Machine-learning estimates, not calculations

1. HfO2 [Pca21], N on O's site next to Sn on Hf's site: ML-predicted HSE06 energy released by the reaction N_O(-1) + Sn_Hf(-2) → N_O–Sn_Hf(-3) -0.36 eV